intermetallic CrNi₆In [P4/mmm] was studied in ML-r2SCAN, where its elastic tensor component C13 equals 150 GPa.